compound & symmetry & method & remark & highest Γ-point phonon frequency [cm⁻¹] \\
\hline
BaGe$_{2}$O$_{5}$ & C2/c & ML-DFT-r2SCAN & without LO-TO splitting & 875 \\
PdPtS$_{4}$ (palladium platinum sulfide) & P2$_{1}$/c & ML-r2SCAN+rVV10 & without LO-TO splitting & 442 \\
Y$_{2}$B$_{2}$C$_{3}$ & Pnnm & ML-DFT-r2SCAN & without LO-TO splitting & 1574 \\
GaTaF$_{6}$ (gallium tantalum fluoride) & Fm-3m & ML-r2SCAN0 & without LO-TO splitting & 698 \\
CoTcPdPtO$_{7}$ & Fd-3m & ML-r2SCAN+U & without LO-TO splitting & 752 \\
Sr$_{2}$Mg$_{4}$Bi$_{2}$AsN & Cc & ML-r2SCAN+rVV10 & without LO-TO splitting & 501 \\
Mo(RaO$_{4}$)$_{2}$·4H$_{2}$O & Fddd & ML-r2SCAN+rVV10 & without LO-TO splitting & 3775 \\
CuInGeSe$_{4}$ & I-4 & ML-r2SCAN+rVV10 & without LO-TO splitting & 265 \\
Ba$_{3}$Np$_{2}$O$_{4}$N$_{3}$ & C2/c & ML-DFT-r2SCAN & without LO-TO splitting & 770 \\
Ca$_{2}$Sc$_{2}$O$_{2}$Se$_{3}$ & P-3m1 & ML-r2SCAN+rVV10 & without LO-TO splitting & 607 \\
Ca$_{3}$GeS$_{5}$ & Pnma & ML-r2SCAN+rVV10 & without LO-TO splitting & 438 \\
Tl$_{3}$NbO$_{4}$ (thallium niobium oxide) & Imm2 & ML-DFT-r2SCAN & without LO-TO splitting & 810 \\
Hf$_{2}$ON$_{2}$ & I4/mmm & ML-DFT-r2SCAN & without LO-TO splitting & 839 \\
Ca$_{5}$PbS$_{6}$ (calcium lead sulfide) & C2/m & ML-DFT-r2SCAN & without LO-TO splitting & 283 \\
ZrPbSi2O7 & C2 & ML-DFT-r2SCAN & without LO-TO splitting & 1025 \\
Ba$_{2}$As$_{3}$TiS$_{8}$ & Ima2 & ML-DFT-r2SCAN & without LO-TO splitting & 410 \\